Estimates for ideal, clean interfaces

crystal, theory, remark, work of separation [J/m²]
orthorhombic RuP2(010) on a rhombohedral NiCl2(0001) substrate, ML-predicted r²SCAN+rVV10, -, 0.31
I41/amd ScVO4(100) on I41/amd YPO4(100), ML-predicted r²SCAN+rVV10, -, 1.7
monoclinic MoTe2(001) on a cubic ScN(100) substrate, ML-predicted r²SCAN+rVV10, this method failed a lab check: work of separation, 0.68
tetragonal MgF2(101) on a trigonal SiO2(10-11) substrate, ML-predicted r²SCAN+rVV10, -, 1.8
Pm-3m LiTl(111) on Pm-3m FeNi3(111), ML-predicted r²SCAN+rVV10, -, 2.24
trigonal Sc2C(0001) on a cubic SrCl2(111) substrate, ML-predicted r²SCAN+rVV10, this method failed a lab check: work of separation, 0.7
Li(110)/MoC(10−11) (tungsten carbide type) stack, ML-predicted r²SCAN+rVV10, "this method has passed no lab check, and failed one on pairs that react", 2.09
tetragonal TaTe4(100) on a TaN(11-20) (P-62m) substrate, ML-predicted r²SCAN+rVV10, -, 0.44
cubic LaRu2(110) on an orthorhombic GeSe(001) substrate, ML-predicted r²SCAN+rVV10, this method failed a lab check: work of separation, 2.04
trigonal TiTe2(0001) on a cubic PrB6(111) substrate, ML-predicted r²SCAN+rVV10, -, 0.51
Fm-3m Cu(100) on Immm LiC(101), ML-predicted r²SCAN+rVV10, this method failed a lab check: work of separation, 1.07
Ta(110)/TiC(001) (rock salt type) stack, ML-predicted r²SCAN+rVV10, "this method has passed no lab check, and failed one on pairs that react", 4.17
cubic Mo3Si(100) on a monoclinic Nb2Se3(10-1) substrate, ML-predicted r²SCAN+rVV10, -, 1.95
cubic HoTl(111) on a rhombohedral CaCN2(01-12) substrate, ML-predicted r²SCAN+rVV10, this method failed a lab check: work of separation, 0.84
Zn(0001)/YTaO4(−111) (M′-fergusonite type) stack, ML-predicted r²SCAN+rVV10, this method failed a lab check: a work of adhesion's change between two substrates, 0.47
Fm-3m Ir(111) on I4/mmm Ca4Sb2O(001), ML-predicted r²SCAN+rVV10, this method failed a lab check: work of separation, 2.09
Zr(0001) on TiC(001) (rock salt structure), ML-predicted r²SCAN+rVV10, "this method has passed no lab check, and failed one on pairs that react", 3.63
tetragonal YSi2(001) on a W(110) (Im-3m) substrate, ML-predicted r²SCAN+rVV10, -, 4.01
cubic Co2MnSi(111) on an orthorhombic Fe3C(010) substrate, ML-predicted r²SCAN+rVV10, -, 4.78
monoclinic TaSb2(10-1) on a cubic Cr(111) substrate, ML-predicted r²SCAN+rVV10, -, 2.83
trigonal Co2AlSi2(01-11) on an orthorhombic LaGaO3(100) substrate, ML-predicted r²SCAN+rVV10, this method failed a lab check: work of separation, 1.39
Be(0001)/ZrO2(100) (polar orthorhombic hafnia structure) stack, ML-predicted r²SCAN+rVV10, this method failed a lab check: a work of adhesion's change between two substrates, 1.4
Hf(0001)/WO2(111) (tugarinovite type) stack, ML-predicted r²SCAN+rVV10, "this method has passed no lab check, and failed one on pairs that react", 3.45
Pm-3m TiIr3(110) on Pnma CoB(210), ML-predicted r²SCAN+rVV10, -, 4.69
hexagonal AlB2(0001) on a cubic CoSi(111) substrate, ML-predicted r²SCAN+rVV10, -, 4.18
cubic PrB6(111) on a cubic LaNi2(111) substrate, ML-predicted r²SCAN+rVV10, -, 2.26
cubic NdTe(100) on a tetragonal CdZnTe2(001) [zincblende (100)] substrate, ML-predicted r²SCAN+rVV10, this method failed a lab check: work of separation, 0.86
cubic ZrW2(111) on a cubic PdSb2(111) substrate, ML-predicted r²SCAN+rVV10, -, 4.2
tetragonal Sr4P2O(001) on a tetragonal Cu2ZnSnS4(100) substrate, ML-predicted r²SCAN+rVV10, -, 1.01
Be(0001) on V2O5(001) (shcherbinaite structure), ML-predicted r²SCAN+rVV10, this method failed a lab check: a work of adhesion's change between two substrates, 2.01
tetragonal ZrO2(100) on a cubic Mg2Si(110) substrate, ML-predicted r²SCAN+rVV10, -, 1.6
tetragonal HfH2(112) on a HfO2(100) (Pca2_1) substrate, ML-predicted r²SCAN+rVV10, this method failed a lab check: work of separation, 1.62